Estimated by a model fitted to DFT

Task: estimate the ML-estimated r2SCAN+rVV10 result for rhombohedral NaNO3 (0001)/orthorhombic Si2N2O (010).
Answer: separation work 1.09 J/m²

Task: estimate the ML-estimated r2SCAN+rVV10 result for tetragonal TiAl (001)/tetragonal Ni3P (100).
Answer: separation work 4.72 J/m²

Q: What does ML-estimated r2SCAN+rVV10 give for Pnma PtGe(101) on Pnma Pd3B(001)?
A: The separation work is 2.64 J/m².

Task: estimate the ML-estimated r2SCAN+rVV10 result for monoclinic HfTe3 (001)/cubic InP (100) (remark: this method failed a lab check: work of separation).
Answer: separation work 0.4 J/m²

Task: estimate the ML-estimated r2SCAN+rVV10 result for orthorhombic Pd3B (001)/monoclinic MoO2 (10-1).
Answer: separation work 1.28 J/m²

Q: What does ML-estimated r2SCAN+rVV10 give for hexagonal VB2 (10-12)/hexagonal Co (10-10)?
A: The separation work is 4.05 J/m².

Q: What does ML-estimated r2SCAN+rVV10 give for Cmcm YSi(111) on P6/mmm YSi2(10-10)?
A: The separation work is 1.94 J/m².

Task: estimate the ML-estimated r2SCAN+rVV10 result for Fm-3m Co2FeAl(100) on Im-3m Nb(111).
Answer: separation work 4.58 J/m²

Q: What does ML-estimated r2SCAN+rVV10 give for monoclinic Ni3Sn4 (100)/hexagonal FeSn (20-21)?
A: The separation work is 2.37 J/m².

Q: What does ML-estimated r2SCAN+rVV10 give for cubic MgAg (111)/zinc-blende BeTe (111)B (remark: this method failed a lab check: work of separation)?
A: The separation work is 1.17 J/m².

Q: What does ML-estimated r2SCAN+rVV10 give for Pm-3m YZn(111) on R-3 NiTiO3(0001) (remark: this method failed a lab check: work of separation)?
A: The separation work is 3.26 J/m².

Q: What does ML-estimated r2SCAN+rVV10 give for Ima2 Ba2In2O5(100) on Pnma MoO3(100)?
A: The separation work is 0.45 J/m².